Machine-learning estimates for materials that may not exist (not first-principles results).

When a-La–Si–Y–O (28 at.% La, 5.8 at.% Si, 5 at.% Y and 61.2 at.% O) is calculated with an ML model of a learned potential, the density is 5.54 g/cm^3.
When a-GeSbTeSe (atomic ratio Ge:Sb:Te:Se = 22:23:22:33) is calculated with an ML model of a learned potential, the density is 5.23 g/cm^3.
When a-GaGeSiS (atomic ratio Ga:Ge:Si:S = 17:46:4:33) is calculated with an ML model of a learned potential, the density is 4.02 g/cm^3.
When a-Si–Sc–O (23 at.% Si, 12.4 at.% Sc and 64.6 at.% O) is calculated with an ML model of a learned potential, the density is 2.65 g/cm^3.